Machine-learning estimates, not calculations

surrogate r2SCAN+rVV10 run on C2/m Ni3Sn4(001) on Fd-3m Fe3O4(100) finished: W_sep = 1.61 J m-2
surrogate r2SCAN+rVV10 run on Sc(0001) on HfGeO4(112) (scheelite structure) (remark: this method failed a lab check: a work of adhesion's change between two substrates) finished: W_sep = 3.55 J m-2